Approximate values from a learned model for real and hypothetical materials (not simulated directly)

Crystal  Symmetry  Case  Theory  Result
orthorhombic Bi2OSe2  Cmc21, No. 36  calculated at 300 K  ML-r2SCAN  isotopically pure lattice thermal conductivity 1.01 W/(m·K)
triclinic Na3Li2Nd25Se40  P-1, No. 2  calculated at 300 K  ML-r2SCAN+rVV10  isotopically pure lattice thermal conductivity 1.05 W/(m·K)
monoclinic gallium tantalate  C2/m, No. 12  -  ML-r2SCAN  isotopically pure average lattice thermal conductivity at room temperature (r2SCAN, BTE) 9.2 W/(m·K)
Dy2ZrSb3Pt3  P21/c  at 300 K  ML-r2SCAN  isotopically pure lattice thermal conductivity 1.92 W/(m·K)